# A fitted model's guesses for known or invented materials (not simulated directly)

ML-r2SCAN+rVV10 shifted to the HSE06 gap run on At2 Cs1 [I4/mmm, tetragonal] finished: predicted energy difference ΔE (absorption onset minus band gap) = 0.051 eV
ML-r2SCAN+rVV10 shifted to the HSE06 gap run on Rb3 Sc1 Se3 [P63/mmc, hexagonal] finished: predicted energy difference ΔE (absorption onset minus band gap) = 0.237 eV
ML-r2SCAN+rVV10 shifted to the HSE06 gap run on C10H12N2O4Se [P-1] finished: predicted energy difference ΔE (absorption onset minus band gap) = 0.067 eV
ML-r2SCAN+U shifted to the HSE06 gap run on Li8MnO6 [R-3] finished: predicted energy difference ΔE (absorption onset minus band gap) = 0.164 eV
ML-r2SCAN+U shifted to the HSE06 gap run on Ag1 F5 Ni1 [C2/c, monoclinic] finished: predicted energy difference ΔE (absorption onset minus band gap) = 0.079 eV
ML-r2SCAN+U shifted to the HSE06 gap run on Ag2 O6 Si1 Te1 [Pmmn, orthorhombic] finished: predicted energy difference ΔE (absorption onset minus band gap) = 0.789 eV
ML-r2SCAN shifted to the HSE06 gap run on Sr3(PO4)2 [Amm2] finished: predicted energy difference ΔE (absorption onset minus band gap) = 0.847 eV
ML-r2SCAN+rVV10 shifted to the HSE06 gap run on Tl6BeBr8 [Fm-3m] finished: predicted energy difference ΔE (absorption onset minus band gap) = 0.163 eV